Neither calculated nor measured, every value below is a machine-learned model's estimate of what the named method would find. Some random noise has been added.

The table lists the ML-HSE06 trap binding energy (last interstitial only, all species neutral, positive if trapped) for a vacancy decorated with two Mg on adjacent substitutional sites in silicon-I after capturing an extra manganese atom between lattice sites as 2.42 eV.
Entry for the complex formed by N at a substitutional site and Ni at a substitutional site in diamond cubic Si: ML-HSE06 complex binding energy (neutral defects, positive means attraction) = 2.0 eV.
The ML-HSE06 number for the binding energy (positive if they attract) (between neutral defects) of H on Si's site next to interstitial Fe in zinc-blende SiGe (F-43m, an ordered alloy) is 2.9 eV.
In the case of the vacancy-dopant cluster Ga2CV in Ge, the total binding energy (energy released on assembling the neutral cluster from isolated neutral defects) from ML-HSE06 is about 1.18 eV.
For the defect in diamond cubic Si made by adding hafnium at an interstitial site to a dopant-vacancy complex of composition SeV, the interstitial binding energy (relative to the existing neutral cluster and a distant neutral interstitial, positive if bound) expected from ML-HSE06 is 3.1 eV.
In ML-HSE06, the stepwise interstitial binding energy associated with diamond-cubic Ge containing a single lithium interstitial attached to a single CV defect (remark: all defects neutral) is about 2.3 eV.
The ML-HSE06 data give the binding energy of the complex (neutral defects, > 0 is attractive) for a Ni–Zn defect pair (Ni_i–Zn_i) in Ge (germanium) as 0.8 eV.
If ML-HSE06 is used for Ba on Si's site next to interstitial C in diamond cubic Si (Fd-3m), the resulting E$_{b}$ (neutral defects, positive = bound) is about 1.71 eV.
For the interstitial trapping energy for interstitial chromium added to a vacant site bordered by four S in substitutional positions in diamond cubic Si (remark: all defects neutral), the ML-HSE06 value is about 0.18 eV.
ML-HSE06 E$_b$ (positive if bound) for neutral pair from neutral constituents for a substitutional Na atom complexed with a substitutional Li atom (Na$_{Ge}$–Li$_{Ge}$) in diamond-cubic germanium (Fd$\bar{3}$m, #227): 2.3 eV.
The binding energy (neutral defects, positive if bound) for Se on Si's site next to interstitial Hf in diamond cubic Si (Fd-3m), according to ML-HSE06, is about 0.7 eV.
Method: ML-HSE06; property: binding energy (energy cost of separating the pair) for neutral defects; structure: a pair made of a Ga substitutional on Si and a F substitutional on Si (Ga_Si–F_Si) in zincblende Si0.5Ge0.5 (F-43m, #216, ordered alloy phase); value: about 0.9 eV.
Within the ML-HSE06 approximation, the binding energy (positive if they attract) (between neutral defects) for a pair made of a Nb interstitial and a Mo interstitial in Ge (germanium) takes the value about 1.6 eV.
As for the Zr(i)–Cu(Ge) complex in diamond-cubic germanium, the complex binding energy (positive if bound) for neutral pair from neutral constituents with ML-HSE06 comes out at 2.31 eV.
The table lists the ML-HSE06 binding energy (positive if they attract) (between neutral defects) for the S-O pair (SSi–OGe) in zinc-blende SiGe (compositionally ordered alloy) as about 2.6 eV.
Q: What is the ML-HSE06 interstitial-to-cluster binding energy for an interstitial hafnium atom trapped by a vacancy decorated with four Si on adjacent substitutional sites in Ge (remark: all defects neutral)? A: 3.5 eV.
ML-HSE06 incremental binding energy (separate cluster and interstitial minus the combined complex, all neutral) for a single nickel interstitial held at a dopant-vacancy complex of composition Sn3V in Si: 1.71 eV.
